Estimates for ideal, clean interfaces

We ran ML-predicted r2SCAN+rVV10 on P41212 Ti5Si4(001) on Fm-3m Ni(111) and found that its interface separation energy is 3.91 J m-2.

When P-3m1 ZrSe2(0001) on Fm-3m AgCl(110) is calculated with ML-predicted r2SCAN+rVV10, the interface separation energy is 0.4 J m-2.